ML-r2SCAN+rVV10 predicts that La5AsS5 (#12) has an absorptance averaged over the solar spectrum in the opaque limit of 68.2 %.